Estimates, from a fitted model

# ML-estimated thermal conductivity λ [W m⁻¹ K⁻¹]; ML-estimated coefficient of linear thermal expansion [10⁻⁶/K]; ML-estimated bulk modulus [GPa]; ML-estimated highest phonon frequency ω_max [THz]; ML-estimated Young modulus [gigapascals]
K4BeCdO4 | 1.73 21 49.8 23 53
Ge2Fe2O7 | 8.4 6.4 122 27 150
IrC3O3 | 5.2 16 18.6 65 28
YSCd | 17.3 14 72 8.2 100
BaLu2HfV2O11 | 2.24 4.1 93 28 120
Li4PbCl6 | 0.73 33 26.5 9.3 32
Sr0.9Ba0.1Te | 3.10 15 36.5 4.2 53
CrSiSe3 | 1.96 11 42.2 17 55